Machine-learning estimates, not calculations

P63/mmc NbSe2(0001) on I4/mcm CoSn2(101) was studied in ML-r2SCAN+rVV10, where its ideal work of separation equals 0.75 J m-2.